Machine-learning estimates for known or invented materials (not calculations).

ML-r2SCAN meta-GGA gives Fe$_3$Al$_2$Si$_2$ [No. 139] a mass density of 5.83 g/cc.